| Compound | Symmetry | Method | Remark | d ln μ/d ln V of the magnetic moment μ |
|---|---|---|---|---|
| triclinic Pr2Mn3As4S12 | P-1 | ML-DFT-r2SCAN | 4f moments left out | 0.1 |
| monoclinic MgMo2O7 | C2 | ML-DFT-r2SCAN | - | 0.1 |
| EuNi2As2 | P3221 | ML-DFT-r2SCAN | - | 0.1 |